Properties predicted by machine learning.

Compound  Method  Remark  Electron barrier from the first layer into the second [eV]
Zn0.1875Cd0.8125Se/In0.5Al0.3125Ga0.1875As heterojunction, coherently strained to (001)-oriented GaAs  ML-HSE06 + spin-orbit coupling  this method failed a lab check  0.47